Properties predicted by machine learning for materials that may not exist

ML-r²SCAN predicts that PrU2Ni2Sb2As4 (space group I4/mmm, #139) has a bulk modulus of 91 GPa. ML-r²SCAN+rVV10 gives Sc2IrO5(102) (space group P21/c, #14) a work function of 5.19 eV. ML-r²SCAN+rVV10 gives TbICl2 (space group Pm, #6) a bulk modulus of 19.1 GPa. ML-r²SCAN predicts that GeSn4Te4S2 (space group I-4m2, #119) has a bulk modulus of 27.4 GPa. ML-r²SCAN predicts that PdRhGe3(103) (space group I4/mmm, #139) has a surface energy of 0.89 J/m². ML-r²SCAN+rVV10 gives Li2TlBiBr6 (space group P1) a predicted band gap of 3.05 eV. ML-r²SCAN+rVV10 with HSE06 band edges gives lanthanum oxyorthosilicate (−101) (X1 oxyorthosilicate type) with a Pt3Sn(111) overlayer an electron barrier of 3.47 eV. ML-r²SCAN+rVV10 gives glassy Te0.53Sb0.28Se0.19 (remark: a learned potential made the glass) a formation energy of -0.02 eV/atom. ML-r²SCAN with HSE06's shift predicts that glassy As0.52Sb0.28Ga0.2 (remark: a learned potential made the glass; this method failed a lab check) has a predicted Tauc gap of 0.57 eV. ML-r²SCAN predicts that LiOH·H2O (space group P21/c, #14) (remark: without LO-TO splitting) has a top optical phonon of 3700 cm⁻¹. ML-r²SCAN+rVV10 predicts that ruthenium monosilicide (110) (caesium chloride type) with a Pt3Sn(111) overlayer (remark: this method failed a lab check) has a work of separation of 3.31 J/m². ML-r²SCAN predicts that ScZrMgSi2 (space group I-4m2, #119) has a shear modulus of 70 GPa.